Approximate values: calculated results with some random noise added.

Applied to a gallium(II) sulfide/WSi₂N₄ heterobilayer, approximate r²SCAN+rVV10 with HSE06 band edges gives the conduction band offset ΔEc (positive if lower in WSi₂N₄) as about -0.40 eV.
The approximate r²SCAN+rVV10 with HSE06 band edges conduction band offset ΔEc (positive if lower in ZrO₂) for a monoclinic manganese phosphorus trisulfide (001)/cubic zirconia(111) junction is -1.8 eV.
For a La_Hf center in hafnon (hafnium orthosilicate), the (0/+) charge transition level above the VBM at the approximate r²SCAN level of theory is -0.5 eV.
For the binding energy of the complex (positive means attraction) for neutral pair from neutral constituents for a nearest-neighbor F_O–F_O pair in α-quartz silicon dioxide (P3₂21) (remark: the host may rearrange around F_O(0)), the approximate HSE value is 4.03 eV.
In the approximate r²SCAN description of Mo migration by the interstitial mechanism in YF3 (Pnma, orthorhombic, charge +2, unpaired electrons: 2), the migration energy barrier along the [0 1 0] direction is 1.48 eV.
The short answer is that the approximate HSE (0 0 1) in-plane migration barrier for interstitial Zr (Zrᵢ) diffusion in gallium(III) nitride (charge state +2) is 2.03 eV.
At the approximate HSE level, the binding energy of the complex (positive means attraction) for neutral pair from neutral constituents for a nearest-neighbor La_Hf–Al_Si pair in zircon-type hafnium orthosilicate (remark: Al_Si–La_Hf can rearrange into a lower defect) is about -0.23 eV.
The approximate r²SCAN prediction for the work per unit area to separate the interface without relaxation of silica with a Mg₃Ni metal gate (remark: a learned potential made the glass) is about 1.5 J m-2.
Estimated grain boundary segregation free energy for aluminum in titanium at 800 K (approximate r²SCAN): about -0.23 eV.
Method: approximate HSE; property: binding energy of the complex (positive means attraction) for neutral pair from neutral constituents; structure: Li on Zn's site next to N on Se's site in zinc-blende ZnSe (F-43m); value: about 0.60 eV.
Here the (0/+) charge transition level above the VBM for a nearest-neighbor Sc_Hf–N_O pair in orthorhombic hafnia (Pca2₁) is given by approximate PBE0 as 2.36 eV.
With exchange and correlation described by approximate HSE, the (+/2+) charge transition level above the VBM for a nearest-neighbor V_Hf–F_O pair in hafnon (hafnium orthosilicate) (remark: the host may rearrange around F_O–v_Hf(+2); a lower state of F_O–v_Hf(+2) may be missing; the host may rearrange around F_O–v_Hf(+1)) is 1.3 eV.
According to approximate r²SCAN+rVV10, the energy per unit area to separate the interface into unrelaxed slabs for single-layer WSSe (Se side down) in contact with PdBi₂ equals about 0.71 J m-2.
The approximate r²SCAN number for the metastable (2+/3+) charge transition level above the VBM of a nearest-neighbor Mg_Ga–As_N pair in gallium(III) nitride (remark: As_N–Mg_Ga(+3) has rearranged away from the named sites; As_N–Mg_Ga can rearrange into a lower defect) is about -0.37 eV.
The approximate HSE functional places the binding energy of the complex (positive means attraction) for EF at the CBM for a nearest-neighbor Se_S–Cl_S pair in 2H-molybdenum disulphide (P6₃/mmc) (remark: Cl_S–Se_S(0) has its parts in two layers) at -0.4 eV.
Estimated valence band offset ΔEv (positive if lower in Sb₂Te₃) for an antimony telluride/Mo₀.₅W₀.₅Se₂ heterobilayer (remark: this method failed a lab check: barrier for holes) (approximate r²SCAN+rVV10 with HSE06 band edges): 0.1 eV.
Our approximate r²SCAN with HSE06 band edges estimate of the hole injection barrier for HfNi₂Ga in contact with zinc oxide (101̄0) (remark: this method failed its lab check) is about 1.9 eV.
Modelling a nearest-neighbor Cuᵢ–Mg_Al pair in α-aluminum oxide (R3̄c) (remark: Mg_Al–Cu_i can rearrange into a lower defect) with approximate HSE, one finds that the metastable (-/0) charge transition level below the CBM is about -0.1 eV.
